ML-r2SCAN+rVV10 gives amorphous (PbO)$_{0.79}$(SiO$_2$)$_{0.21}$ (remark: a learned potential made the glass) a mass density of 7.32 g cm⁻³.
ML-r2SCAN+rVV10 gives Li$_2$CaSnSe$_4$ in I$\bar{4}$2m an average electron effective mass of 0.53 m₀.
ML-r2SCAN+rVV10 with HSE06 band edges gives a KPrO$_2$(10$\bar{1}$4)/ScF$_3$(110) heterostructure, coincidence cell 2 (remark: 4f levels left out) a valence-band edge of KPrO$_2$ above that of ScF$_3$ of 4.58 eV.
ML-r²SCAN gives Ti$_2$Ta$_3$Ru in P6$_3$/mmc an estimated energy band gap of 0.00 eV.
ML-r²SCAN predicts that Nd2Zr3N3 in P4/nmm has a bulk elastic modulus of 139 GPa.
ML-r²SCAN gives Ti solute in Cu at 450 K a grain-boundary segregation free energy ΔG$_{seg}$ of -0.46 eV.
an ML model of a dielectric-dependent hybrid + SOC predicts that a β-Ga$_{1.5}$Al$_{0.5}$O$_3$/β-Al$_{0.25}$In$_{0.25}$Ga$_{1.5}$O$_3$ heterostructure on β-InGaO$_3$(001) (remark: this method failed a lab check) has a valence-band edge of β-Al$_{0.5}$Ga$_{1.5}$O$_3$ above that of β-Al$_{0.25}$In$_{0.25}$Ga$_{1.5}$O$_3$ of 0.06 eV.
ML-r²SCAN predicts that a dilute Zn solute in W in Im-3m has a solution energy relative to the elemental solute of 1.23 eV.
ML-r2SCAN with HSE06 band edges predicts that the NbCrN/α-Ga$_2$O$_3$(0001) contact (remark: this method failed a lab check) has a φ$_{Bn}$ of 0.49 eV.
ML-r2SCAN+rVV10 gives RbSmS$_2$(0001) on a MgTe$_2$S$_5$(010) [Pbcn] substrate (remark: this method failed a lab check) a work of separation per unit area of 0.24 J m⁻².
ML-r2SCAN on a learned potential's paths predicts that oxygen vacancy (V$_{O}$) diffusion in Sr$_6$In$_2$O in Fm$\bar{3}$m (path: the easiest) has a migration energy ΔE$_m$ of 2.68 eV.
ML-r²SCAN gives Ni$_5$Be$_6$ in C2/m a plasma energy of 4.86 eV.
ML-r²SCAN predicts that BaNi$_{12}$B$_6$ in R$\bar{3}$m has an estimated energy band gap of 0.00 eV.
ML-GGA-PBEsol gives CoPt5 in Cmmm an electron-phonon resistivity at 300 K of 10.2 μΩ cm.
ML-r2SCAN+rVV10 gives Pd(111) on a WO$_3$(001) substrate (remark: this method failed a lab check) a work of separation per unit area of 0.75 J m⁻².
ML-HSE predicts that a Ce antisite on the Ag site in orthorhombic Ag2CeSe3 in Imm2 (remark: further charges may be stable) has a (+/0) CTL above the VBM of 0.88 eV.